# Properties predicted by machine learning for materials that may not exist

With ML-r²SCAN+U on a learned potential's paths, we obtain for migration of the O vacancy in orthorhombic perovskite NdTiO3 (ion charge: -2, path: the easiest) a migration barrier Em of 1.2 eV.
With ML-r²SCAN+rVV10 with HSE06 band edges, we obtain for bcc Ta(110) on a tetragonal BaTe3(100) substrate (remark: this method failed a lab check) a barrier height ΦBn of 1.0 eV.
With ML-HSE06, we obtain for the potassium strontium aluminum oxide K2Sr3Al4O12 in C2/m a predicted electronic band gap of 5.0 eV.
Calculations on amorphous Ta61Nb23Al16 oxide with ML-r²SCAN+rVV10 (remark: a learned potential made the glass) yield a formation energy per atom of -3.0 eV/atom.
Calculations on the thallium barium telluride Tl2BaTe2 in P-3m1 with ML-r²SCAN+rVV10 yield a compression modulus of 22 GPa.
With ML-r²SCAN+rVV10 with HSE06 band edges, we obtain for rhombohedral Ti2O3(0001) on a cubic AlP(110) substrate (remark: this method failed a lab check) a barrier height ΦBn of 0.6 eV.
Calculations on Ca2NI (10-14) in R-3m (from the bulk band edges) with ML-HSE06 yield an ionization potential (IP) of 4.5 eV.
With ML-PBE0, we obtain for the calcium aluminum titanium oxide CaAl2TiO6 in R-3 a formation enthalpy of -3.2 eV/atom.
Calculations on the lutetium hafnium beryllium germanide LuHf3Be4Ge4 in P-6m2 with ML-r2SCAN yield an intrinsic resistivity at 300 K of 15 μΩ cm.
Calculations on the palladium copper oxide PdCu2O4 in I41/amd with ML-r²SCAN+U and HSE06 yield an optical dielectric constant of 7.4.
Calculations on Ca2Pt7 in R-3m with ML-r2SCAN yield a predicted electronic band gap of 0.0 eV.
Calculations on the (331) surface of Pd8N in Fm-3m with ML-r2SCAN yield a surface energy of 1.6 J/m2.
Calculations on non-crystalline Ga0.1Sb0.21Te0.69 with ML-r²SCAN+D3 (remark: a learned potential made the glass) yield a predicted bandgap energy with band tails omitted of 0.9 eV.
With ML-r²SCAN+rVV10 with HSE06 band edges, we obtain for the Au(111)/BeO(11−20) interface a barrier height ΦBn of 5.7 eV.
With ML-r²SCAN+rVV10 with HSE06 band edges, we obtain for a rhombohedral Ba3Nb2O8(01-12)/hexagonal GaN(10-10) heterostructure a hole barrier from the film into the substrate of -1.8 eV.
Calculations on fcc Pt(100) on a rhombohedral InF3(01-12) substrate, fit 4 with ML-r²SCAN+rVV10 with HSE06 band edges (remark: this method failed a lab check) yield a barrier height ΦBn of 1.7 eV.